Within ML-r²SCAN+rVV10 with HSE06 band edges, hexagonal gallium nitride (0001)A covered by hexagonal carbon(0001), fit 2 (remark: this method failed a lab check) is found to have a Φ_Bn of 0.12 eV.
Within ML-r²SCAN+rVV10 with HSE06 band edges, Fd-3m CoAl2O4(100) on I41/a CaMoO4(001) is found to have a valence band offset E_v(film) − E_v(substrate) of 1.80 eV.
The (010) surface of Ti9Se2 (Pbam) was studied in an ML model of the study of adsorption in HSE06 (starting from r²SCAN's structures), where its HSE06 adsorption energy of HCOO equals -3.71 eV.
Within ML-r2SCAN, a dilute Ir solute in Ru (P63/mmc) is found to have an enthalpy of solution from the pure element of -0.06 eV.
the lanthanum aluminate (10−14) (rhombohedral perovskite type)–osmium(0001) interface was studied in ML-r²SCAN+rVV10 with HSE06 band edges, where its Φ_Bn equals 1.89 eV.
Within ML-HSE06 with spin–orbit coupling, the In0.1875Al0.125Ga0.6875As–Cd0.0625Mg0.9375S0.75Te0.25 heterointerface on InP(001) (remark: this method failed a lab check) is found to have a valence band offset E_v(first layer) − E_v(second layer) of 1.26 eV.
Within ML-r2SCAN, AuK2O2Rb (Pnnm, No. 58) is found to have an estimated bandgap of 2.38 eV.
Within an ML model of a learned potential, amorphous Si40Al34Sc26 oxide is found to have a density (d) of 2.79 g/cm3.
Within ML-r²SCAN+rVV10, amorphous Bi47Si38Y15 oxide (remark: a learned potential made the glass) is found to have a mass per unit volume of 6.13 g/cm3.
Within ML-r²SCAN+U, CaF4Pb (I4/mcm, No. 140) is found to have a hole mass of 3.09 m_0.
Ag9C3Hf14Si5 (Cmcm, No. 63) was studied in ML-r2SCAN, where its compression modulus equals 140 GPa.
Within ML-r²SCAN+rVV10, the osmium(0001)–1L-PtTe2 interface is found to have a W_ad (unrelaxed) of 1.83 J/m^2.